{"compound": "InP/GaAs0.0625Sb0.9375 on GaAs0.625Sb0.375(001)", "method": "ML-HSE06 with spin–orbit coupling", "remark": "this method failed a lab check", "electron barrier from InP into GaAs0.0625Sb0.9375 [eV]": 0.48}
{"compound": "IrTe2 on Ge(111)", "method": "ML-r²SCAN", "interface energy E_int [J m-2]": 0.36}
{"compound": "(100) monoclinic BiCa3P surface", "space_group": "C2/c, #15", "system": "from the bulk band edges", "method": "ML-r²SCAN", "ionisation energy [eV]": 3.21}
{"compound": "PO5Cl", "space_group": "P1", "method": "ML-r2SCAN+rVV10", "m_e* [m0]": 3.7}
{"compound": "hexagonal Na3BO3 (sodium orthoborate)", "space_group": "P6_3/m, #176", "system": "V_{O}× center, O-rich", "method": "ML-r2SCAN+rVV10", "defect formation energy [eV]": 6.20}
{"compound": "monoclinic Y2Ge2O7 (yttrium pyrogermanate)", "space_group": "P2_1/c, #14", "system": "substitutional vanadium on the Y site", "method": "ML-HSE06", "remark": "further charges may be stable", "(+1/0) thermodynamic transition level above the valence band edge [eV]": 2.25}
{"compound": "In20Ge45C10S25 glass", "method": "ML-r2SCAN+rVV10", "remark": "a learned potential made the glass", "formation energy per atom [eV per atom]": -0.10}
{"compound": "non-crystalline Si–Sc–Al–La–O–N (22.4 at.% Si, 11.4 at.% Sc, 3.5 at.% Al, 2 at.% La, 41.9 at.% O and 18.8 at.% N)", "method": "ML-HSE06", "remark": "a learned potential made the glass", "predicted band gap E_g including band-tail states [eV]": 4.30}
{"compound": "double-layer InS2Cl", "method": "ML-r2SCAN+rVV10", "remark": "this method failed a lab check", "reversible work of separation per unit interface area [J m-2]": 0.288}
{"compound": "rhombohedral ordered GeTe0.875Se0.125", "space_group": "R3m, #160", "system": "Ga_{Ge} center, in the growth that favours it most", "method": "ML-r2SCAN+rVV10 with HSE06 band edges", "remark": "further charges may be stable", "defect formation energy with E_F halfway between the VBM and CBM [eV]": 0.53}
{"compound": "TaNb2MoW2", "space_group": "C2/c", "method": "ML-r²SCAN", "intrinsic resistivity at 300 K [μΩ cm]": 7.1}
{"compound": "InN", "space_group": "P63mc", "system": "N on In's site", "method": "ML-HSE06", "remark": "further charges may be stable", "(+1/0) thermodynamic transition level above the valence band edge [eV]": 0.69}
{"compound": "monoclinic ordered BaPdSn0.5Ge0.5", "space_group": "P2_1, #4", "method": "ML-r²SCAN", "shear modulus [GPa]": 17.4}
{"compound": "As2Te3(001) [C2/m] with a TeO2(100) [P4_12_12] overlayer", "method": "ML-r2SCAN+rVV10 with HSE06 band edges", "hole barrier from TeO2 into As2Te3 [eV]": -1.86}
{"compound": "(11-20) rhombohedral Ge3Ni4Ti surface", "space_group": "R3, #146", "method": "ML-RPBE", "adsorption energy of atomic nitrogen at the GGA-RPBE level [eV]": -0.31}
{"compound": "tetragonal Ba2O4Zr", "space_group": "I4/mmm, #139", "system": "K_{Ba} center", "method": "ML-DD-RSH-CAM", "remark": "further charges may be stable", "acceptor ionization energy (0/-1) [eV]": 1.74}